Surrogate-model predictions for known or invented materials.

[ML-HSE06 + SOC] germanium/Al0.625Ga0.375As heterojunction (substrate: Si0.84375Ge0.15625(001)) (remark: this method failed a lab check): valence band offset of Ge with respect to Al0.625Ga0.375As = 0.99 eV
[an ML model of a learned potential] amorphous TiO2-GeO2 (33 mol% GeO2, balance TiO2): dens. = 3.98 g/cc
[ML-DFT-r2SCAN] LiBO2 (No. 166), Li_B–B_Li double antisite, charge: 0: E_f (close antisite pair) = 2.75 eV
[ML-DFT-r2SCAN] Y3Mg electrode on hafnium silicate (remark: a learned potential made the glass; this method failed a lab check): gate electrode EWF = 3.68 eV
[ML-r²SCAN+rVV10] Ti2CCl2/single-layer germanium monosulfide contact: unrelaxed work of adhesion = 0.25 J m⁻²
[ML-r²SCAN+rVV10] Mg4HgCd4S9 (No. 156): shear modulus = 17.1 GPa
[ML-r²SCAN+rVV10 with HSE06 band edges] silver (100)/single-layer hafnium disulfide contact (remark: this method failed a lab check): electron Schottky barrier = 0.25 eV
[ML-r²SCAN on a learned potential's paths] Sc5TiNi5Au (P4/mmm), Ni migration by the vacancy mechanism, path: the easiest: migration barrier = 1.04 eV
[an ML model of a dielectric-dependent hybrid + SOC] β-In0.5Ga1.5O3/β-Al0.75In0.25GaO3 heterojunction (substrate: β-Ga2O3(001)) (remark: this method failed a lab check): conduction band offset of β-Al0.75In0.25GaO3 with respect to β-In0.5Ga1.5O3 = 0.78 eV
[ML-r²SCAN+rVV10 with HSE06 band edges] Sr2PdO3 (001) (Immm)/hafnium disulfide (0001) (P-3m1) heterostructure, coincidence cell 2: valence band offset of Sr2PdO3 with respect to HfS2 = 0.58 eV
[ML-DFT-HSE06] InGe3N5(010) surface (No. 7), from the bulk band edges: valence band maximum below the vacuum level = 6.49 eV
[ML-r²SCAN with hybrid band edges] lanthanum gallate/gallium nitride stack (remark: a learned potential made the glass; this method failed a lab check): conduction-band offset ΔE_c (LaGaO3 minus GaN) = 1.30 eV